# Estimates from a network trained on simulations for possibly hypothetical materials (not simulated directly)

Within ML-r2SCAN+rVV10, K4Zr5O12 [R-3] is found to have a me* of 2.31 m0. Within ML-r2SCAN+rVV10, Rb12H12N2O5Se [P-1] is found to have a me* of 0.50 m0. ReRhSi3 [Pbcn] was studied in ML-r2SCAN+rVV10, where its me* equals 0.73 m0. Na2UO4 [P4/mmm] was studied in ML-r2SCAN, where its me* equals 17.2 m0.